Machine-learning estimates for materials that may not exist:

When a neutral Pt monovacancy in rhombohedral Mg24Pt16Cu9 (R3m, no. 160) (under platinum-rich conditions) is calculated with ML-GGA-PBEsol, the formation energy is 0.37 eV. When a neutral O vacancy in RbSr7Lu4Bi4O24 (P-43m) (O-rich) is calculated with ML-r²SCAN, the formation energy is 0.24 eV. We ran ML-r²SCAN on a neutral O monovacancy in trigonal RbTlCr2O8 (P-3, no. 147) (under oxygen-rich conditions) and found that its formation energy is 2.19 eV. We ran ML-r²SCAN on a neutral Ge monovacancy in cubic Mg8Sn3Ge (Pm-3m, no. 221) (under germanium-rich conditions) and found that its formation energy is 2.98 eV. When a neutral O monovacancy in tetragonal K5AuPoO2 (P4/mmm, no. 123) (under oxygen-rich conditions) is calculated with ML-r²SCAN, the formation energy is 3.39 eV. We ran ML-r²SCAN on a neutral C monovacancy in orthorhombic yttrium monocarbide (Cmcm, no. 63) (under carbon-rich conditions) and found that its formation energy is 1.29 eV. When a neutral N monovacancy in orthorhombic AlO(NO3) (Pnma, no. 62) (under nitrogen-rich conditions) is calculated with ML-r²SCAN, the formation energy is 3.51 eV. When a neutral Mg vacancy in Ta3Mg3Pt2 (P4/mmm) (Mg-rich) is calculated with ML-r²SCAN, the formation energy is 1.57 eV. We ran ML-r²SCAN on a neutral S monovacancy in monoclinic Ge2SeS (P2_1/m, no. 11) (under sulfur-rich conditions) and found that its formation energy is 2.48 eV. When a neutral Te vacancy in NiTh2Te4 (P21) (Te-rich) is calculated with ML-r²SCAN, the formation energy is 3.03 eV. When a neutral O monovacancy in trigonal KTlTeO3 (P-3, no. 147) (under oxygen-rich conditions) is calculated with ML-r²SCAN, the formation energy is 2.84 eV. We ran ML-r²SCAN on a neutral Ag monovacancy in tetragonal Sr2Ag3In4Al (P-4m2, no. 115) (under silver-rich conditions) and found that its formation energy is 0.61 eV. We ran ML-r²SCAN on a neutral O vacancy in La2RuPO6 (P21/c) (O-rich) and found that its formation energy is 4.46 eV. We ran ML-r²SCAN on a neutral Au vacancy in BaAu5 (P6/mmm) (Au-rich) and found that its formation energy is 0.43 eV. When a neutral O monovacancy in orthorhombic copper germanate (Pmma, no. 51) (under oxygen-rich conditions) is calculated with ML-r2SCAN+rVV10, the formation energy is 3.22 eV. When a neutral Ga monovacancy in monoclinic Mg6Ga5 (C2/m, no. 12) (under gallium-rich conditions) is calculated with ML-r²SCAN, the formation energy is 0.41 eV. We ran ML-r²SCAN on a neutral Ba monovacancy in orthorhombic Ba4FeIrO8 (Cmmm, no. 65) (under barium-rich conditions) and found that its formation energy is 6.16 eV. We ran ML-r²SCAN on a neutral Ta monovacancy in rhombohedral TmTa2Fe9 (R-3m, no. 166) (under tantalum-rich conditions) and found that its formation energy is 3.37 eV. We ran ML-r²SCAN on a neutral Ge vacancy in Pb4GeTi3O12 (I4mm) (Ge-rich) and found that its formation energy is 7.82 eV. When a neutral Sb monovacancy in rhombohedral Y3Rh2Sb3 (R3m, no. 160) (under antimony-rich conditions) is calculated with ML-r²SCAN, the formation energy is 3.38 eV. We ran ML-r²SCAN on a neutral N monovacancy in monoclinic Ta2V2CN (Cm, no. 8) (under nitrogen-rich conditions) and found that its formation energy is 3.28 eV. When a neutral S vacancy in KPtS2 (Pnma) (S-rich) is calculated with ML-r²SCAN, the formation energy is 1.50 eV. We ran ML-r2SCAN+rVV10 on a neutral Pd monovacancy in rhombohedral palladium monotelluride (R-3m, no. 166) (under palladium-rich conditions) and found that its formation energy is 1.33 eV. We ran ML-r²SCAN on a neutral O monovacancy in tetragonal La3Y4N7O (P4/nmm, no. 129) (under oxygen-rich conditions) and found that its formation energy is 6.23 eV. We ran ML-r²SCAN on a neutral Hf monovacancy in tetragonal Ca3Hf5C5O3 (P4/mmm, no. 123) (under hafnium-rich conditions) and found that its formation energy is 7.07 eV. When a neutral Cd monovacancy in tetragonal Cd2TeSe (I-42d, no. 122) (under cadmium-rich conditions) is calculated with ML-r2SCAN+rVV10, the formation energy is 3.09 eV. When a neutral O monovacancy in orthorhombic SrIrO3 (Pnma, no. 62) (under oxygen-rich conditions) is calculated with ML-r²SCAN, the formation energy is 3.30 eV. When a neutral Ba vacancy in Ba7HfO16 (C2/c) (Ba-rich) is calculated with ML-r²SCAN, the formation energy is 7.25 eV. We ran ML-r²SCAN on a neutral Ir monovacancy in orthorhombic Ru7IrO16 (Immm, no. 71) (under iridium-rich conditions) and found that its formation energy is 3.18 eV. When a neutral S monovacancy in monoclinic AgGaTeS (Cc, no. 9) (under sulfur-rich conditions) is calculated with ML-r2SCAN+rVV10, the formation energy is 2.42 eV. We ran ML-r²SCAN on a neutral O monovacancy in rhombohedral Ce2Cu6Mn7TaO24 (R-3, no. 148) (under oxygen-rich conditions) and found that its formation energy is 2.77 eV. We ran ML-r²SCAN on a neutral La monovacancy in orthorhombic LaTa3O9 (Pnma, no. 62) (under lanthanum-rich conditions) and found that its formation energy is 14.02 eV.